Estimated by a model fitted to DFT

Pbca HfO2(001) on Fm-3m LiCl(100) by estimated r2SCAN+rVV10 => work of separation 0.89 J/m²
tetragonal TiAl3(001)/cubic RbI(100) by estimated r2SCAN+rVV10 (remark: this method failed a lab check: work of separation) => work of separation 0.5 J/m²
P-3m1 PtTe2(0001) on Pm-3m ScRh3(111) by estimated r2SCAN+rVV10 => work of separation 2.04 J/m²
rhombohedral KLaS2(10-14)/tetragonal Cs2HgO2(001) by estimated r2SCAN+rVV10 => work of separation 0.53 J/m²
fcc Pt(100)/tetragonal Mn2Au(103) by estimated r2SCAN+rVV10 => work of separation 4.28 J/m²
cubic HoTl(111)/rhombohedral MgB9N(0001) by estimated r2SCAN+rVV10 (remark: this method failed a lab check: work of separation) => work of separation 2.79 J/m²
rhombohedral PtTe(0001)/orthorhombic MgTi2O5(001) by estimated r2SCAN+rVV10 (remark: this method failed a lab check: work of separation) => work of separation 0.48 J/m²
RuAl(110) on Si-ended Mo3Si(110) (A15 structure) by estimated r2SCAN+rVV10 (remark: this method has passed no lab check, and failed one on pairs that react) => work of separation 4.17 J/m²
orthorhombic Fe3Al2Si4(010)/tetragonal HfO2(100) by estimated r2SCAN+rVV10 (remark: this method failed a lab check: work of separation) => work of separation 2.58 J/m²
Fm-3m Ir(110) on F-43m ZnS(100) by estimated r2SCAN+rVV10 (remark: this method failed a lab check: work of separation) => work of separation 2.3 J/m²
C2/m CuAl(001) on Pm-3m HoRh(110) by estimated r2SCAN+rVV10 => work of separation 2.94 J/m²
rutile IrO2(100)/hexagonal Pd2Si(10-10) by estimated r2SCAN+rVV10 => work of separation 2.84 J/m²
tetragonal Sr2Nb5O9(001)/PbFCl-type LaSF(001) by estimated r2SCAN+rVV10 (remark: this method failed a lab check: work of separation) => work of separation 1.39 J/m²
Fm-3m Rh(111) on Cmc21 HfGeTe4(010) by estimated r2SCAN+rVV10 (remark: this method failed a lab check: work of separation) => work of separation 1.69 J/m²
cubic RuAl(100)/orthorhombic Ti9Se2(010) by estimated r2SCAN+rVV10 => work of separation 4.81 J/m²
Pm-3m KMgH3(100) on Fm-3m NiO(100) by estimated r2SCAN+rVV10 => work of separation 0.54 J/m²
cubic ScPt(111)/orthorhombic CaSc2O4(001) by estimated r2SCAN+rVV10 (remark: this method failed a lab check: work of separation) => work of separation 1.52 J/m²
cubic LaZn(111)/fcc Ag(111) by estimated r2SCAN+rVV10 => work of separation 1.98 J/m²
Ag(111) on top of CoSi(001) by estimated r2SCAN+rVV10 (remark: this method has passed no lab check, and failed one on pairs that react) => work of separation 2.2 J/m²
Cmcm CaAg(010) on P4/nmm LaCuOS(101) by estimated r2SCAN+rVV10 (remark: this method failed a lab check: work of separation) => work of separation 1.17 J/m²
R32 Ni3Se2(10-11) on P63/mmc PtSb(10-11) by estimated r2SCAN+rVV10 => work of separation 1.42 J/m²
Pm-3n Nb3Au(111) on P6422 TaSi2(0001) by estimated r2SCAN+rVV10 => work of separation 3.95 J/m²
Ca(001) on top of Ta2C(0001) by estimated r2SCAN+rVV10 (remark: this method has passed no lab check, and failed one on pairs that react) => work of separation 2.14 J/m²
fcc Pd(110)/orthorhombic Ag2SiO3(001) by estimated r2SCAN+rVV10 (remark: this method failed a lab check: work of separation) => work of separation 2.14 J/m²
AuCu3-type TmIn3(100)/pyrite-type PdSb2(100) by estimated r2SCAN+rVV10 => work of separation 1.74 J/m²
hexagonal Hf5Al3N(10-10)/rhombohedral Ni3Se2(10-11) by estimated r2SCAN+rVV10 => work of separation 2.28 J/m²
bcc W(110)/monoclinic TaSe3(10-2) by estimated r2SCAN+rVV10 => work of separation 2.25 J/m²
orthorhombic MoP2(010)/cubic BeS(100) by estimated r2SCAN+rVV10 (remark: this method failed a lab check: work of separation) => work of separation 1.05 J/m²
AgMg(110) on top of Mo-ended Mo3Si(001) by estimated r2SCAN+rVV10 (remark: this method has passed no lab check, and failed one on pairs that react) => work of separation 2.3 J/m²
rhombohedral B(01-12)/β-TeO3(01-12) by estimated r2SCAN+rVV10 => work of separation 6.21 J/m²
monoclinic Gd3BiO3(100)/orthorhombic Ag2SO4(011) by estimated r2SCAN+rVV10 => work of separation 1.73 J/m²
Fm-3m Cu(100) on Pca21 CoAsS(010) by estimated r2SCAN+rVV10 (remark: this method failed a lab check: work of separation) => work of separation 1.9 J/m²